Machine-learning estimates, not calculations

ML-predicted r²SCAN+rVV10 run on P63mc ZnS(0001)A covered by R-3m Bi(0001) (remark: this method failed a lab check: work of separation) finished: work of separation = 0.32 J/m²
ML-predicted r²SCAN+rVV10 run on Fm-3m Yb(111) covered by I4/mmm TaNi2(110) finished: work of separation = 2.9 J/m²
ML-predicted r²SCAN+rVV10 run on Fd-3m Ca2Ta2O7(100) covered by Fm-3m LuN(100) finished: work of separation = 1.01 J/m²
ML-predicted r²SCAN+rVV10 run on Pm-3n V3Si(100) covered by P6/mmm ZrB2(10-11) finished: work of separation = 3.98 J/m²
ML-predicted r²SCAN+rVV10 run on F-43m CdS(110) covered by P-4m2 InGaAs2(100) [zincblende (110)] finished: work of separation = 1.3 J/m²
ML-predicted r²SCAN+rVV10 run on P-62m Pt2Ge(10-10) on I41/a SrAu2O4(112) (remark: this method failed a lab check: work of separation) finished: work of separation = 2.61 J/m²
ML-predicted r²SCAN+rVV10 run on I4/mcm CuAl2(110) covered by P4/mmm BaNb7O9(001) finished: work of separation = 1.28 J/m²
ML-predicted r²SCAN+rVV10 run on Sc(0001) on Ta-ended Ta2N(10−11) (ε-Fe2N structure) (remark: this method has passed no lab check, and failed one on pairs that react) finished: work of separation = 3.99 J/m²
ML-predicted r²SCAN+rVV10 run on Fd-3m YIr2(111) covered by R-3m Ti8C5(0001) finished: work of separation = 4.09 J/m²
ML-predicted r²SCAN+rVV10 run on I-42m Cu2WS4(001) covered by P2/c GdTaO4(001) finished: work of separation = 0.62 J/m²
ML-predicted r²SCAN+rVV10 run on Fm-3m Pb(111) covered by Fm-3m TaN(100) finished: work of separation = 1.09 J/m²
ML-predicted r²SCAN+rVV10 run on P4/nmm HfSiS(001) covered by P63/mmc RhTe(10-11) finished: work of separation = 0.85 J/m²
ML-predicted r²SCAN+rVV10 run on R-3 CaSnO3(10-14) covered by Fm-3m Co2MnGe(110) (remark: this method failed a lab check: work of separation) finished: work of separation = 1.85 J/m²
ML-predicted r²SCAN+rVV10 run on P4/mmm MnAl(001) covered by Pnma Ni2Si(001) finished: work of separation = 4.11 J/m²
ML-predicted r²SCAN+rVV10 run on P63/mcm Sc5Ge3(0001) covered by P6/mmm ScB2(0001) finished: work of separation = 4.52 J/m²
ML-predicted r²SCAN+rVV10 run on P6/mmm YSi2(10-11) covered by Fm-3m Au(100) finished: work of separation = 2.24 J/m²
ML-predicted r²SCAN+rVV10 run on Fm-3m Al(111) on F-43m TbNiSb(110) (remark: this method failed a lab check: work of separation) finished: work of separation = 1.84 J/m²
ML-predicted r²SCAN+rVV10 run on P21/m ZrS3(001) covered by P-6m2 MoP(10-11) (remark: this method failed a lab check: work of separation) finished: work of separation = 1.25 J/m²
ML-predicted r²SCAN+rVV10 run on Pbca HfO2(010) covered by Pcca BiGaO3(001) finished: work of separation = 2.17 J/m²
ML-predicted r²SCAN+rVV10 run on Pm-3m TiTc(100) on P213 RuSi(110) (remark: this method failed a lab check: work of separation) finished: work of separation = 4.87 J/m²
ML-predicted r²SCAN+rVV10 run on I-4 Cu2ZnGeTe4(001) covered by I4/mmm Ba2ZnN2(001) finished: work of separation = 1.54 J/m²
ML-predicted r²SCAN+rVV10 run on Fmmm Rb2P3(001) on F-43m TmNiSb(110) finished: work of separation = 0.5 J/m²
ML-predicted r²SCAN+rVV10 run on Fd-3m Ge(100) covered by P6/mmm YCo5(11-21) (remark: this method failed a lab check: work of separation) finished: work of separation = 2.82 J/m²
ML-predicted r²SCAN+rVV10 run on Pm-3m MgAu(100) covered by Pm-3m TiIr3(111) finished: work of separation = 3.18 J/m²
ML-predicted r²SCAN+rVV10 run on P-421m AgYTe2(001) covered by Fd-3m LuRh2(100) (remark: this method failed a lab check: work of separation) finished: work of separation = 1.67 J/m²
ML-predicted r²SCAN+rVV10 run on P4/nmm Ta2Se(001) on Fd-3m Bi2Ir2O7(100) finished: work of separation = 0.52 J/m²
ML-predicted r²SCAN+rVV10 run on Fm-3m Ag(110) covered by P6/mmm NdGa2(0001) finished: work of separation = 2.2 J/m²
ML-predicted r²SCAN+rVV10 run on P6/mmm YCu5(11-21) covered by P63/mmc Sr(10-10) finished: work of separation = 1.68 J/m²
ML-predicted r²SCAN+rVV10 run on I4/m Zr5Te4(110) covered by Pm-3m TmMg(100) finished: work of separation = 1.74 J/m²
ML-predicted r²SCAN+rVV10 run on Fm-3m Rh(100) covered by Fm-3m TaC(100) finished: work of separation = 3.52 J/m²
ML-predicted r²SCAN+rVV10 run on R-3m RbTmO2(0001) covered by R-3m Ba3As2O8(0001) finished: work of separation = 0.55 J/m²
ML-predicted r²SCAN+rVV10 run on Fm-3m LiF(100) covered by R-3c LaCuO3(01-12) (remark: this method failed a lab check: work of separation) finished: work of separation = 0.9 J/m²